These calculated values have been blurred a little, so none is exact.

Method: approximate r2SCAN+rVV10; property: work of separation per unit area; structure: PtSb(10-10) on top of palladium monotelluride (10-10); value: about 1.37 J m-2.
We report the approximate r2SCAN+rVV10 work of separation per unit area for Ni3Sn4(001) on top of boron arsenide (110) (remark: this method failed a lab check: work of separation) as about 1.0 J m-2.
Approximate r2SCAN+rVV10 | zirconium nitride (100) on top of Nb5B6(010) | work of separation per unit area | 5.62 J m-2
If approximate r2SCAN+rVV10 is used for strontium titanate (100) on top of molybdenum diselenide (0001), the resulting work of separation per unit area is 0.58 J m-2.
Modelling PrMg2(111) on top of vanadium diboride (10-11) with approximate r2SCAN+rVV10, one finds that the work of separation per unit area is 2.95 J m-2.
Within approximate r2SCAN+rVV10, the work of separation per unit area for BaNb7O9(001) on top of vanadium nitride (100) comes to about 1.49 J m-2.
At the approximate r2SCAN+rVV10 level, the interface separation energy for the tungsten(110)–strontium hafnate (001) interface (remark: this method failed a lab check: a work of adhesion's change between two substrates) is 2.07 J m-2.
Based on approximate r2SCAN+rVV10, the work of separation per unit area for indium antimonide (110) on top of potassium aurate (011) is estimated at about 0.25 J m-2.
Note on tungsten mononitride (10-10) on top of indium phosphide (110) (remark: this method failed a lab check: work of separation): work of separation per unit area with approximate r2SCAN+rVV10 is about 0.6 J m-2.
The value we adopt for the approximate r2SCAN+rVV10 work of separation per unit area of boron phosphide (110) on top of silver molybdate (110) is about 2.0 J m-2.
The approximate r2SCAN+rVV10 prediction for the interface separation energy of the molybdenum(110)–molybdenum mononitride (10−11) interface is about 4.9 J m-2.
The work of separation per unit area obtained with approximate r2SCAN+rVV10 for Pbcn Mo2C(010) on P42/mnm TiO2(101) (remark: this method failed a lab check: work of separation) is about 2.9 J m-2.
With exchange and correlation described by approximate r2SCAN+rVV10, the work of separation per unit area for I-4 Ni3P(100) on P42/mnm CrO2(100) is 2.6 J m-2.
Within approximate r2SCAN+rVV10, the work of separation per unit area for HfRu(110) on top of Nb6C5(110) comes to about 3.2 J m-2.
Approximate r2SCAN+rVV10 work of separation per unit area for tantalum disilicide (0001) on top of barium hexafluorotitanate (11-20) (remark: this method failed a lab check: work of separation): about 0.52 J m-2.
Question: For the gold(111)–lanthanum gallate (010) interface (remark: this method failed a lab check: a work of adhesion's change between two substrates), what is the interface separation energy in approximate r2SCAN+rVV10? Answer: 1.2 J m-2.
